Estimated by a model fitted to DFT

formula; functional; remark; W_sep [J m-2]
R-3m PdCoO2(0001)/F-43m AlSb(111)B interface; ML-r2SCAN+rVV10; this method failed a lab check: work of separation; 3.93
CoAl(110)–Ta3N5(011) interface; ML-r2SCAN+rVV10; this method failed its lab check; 1.64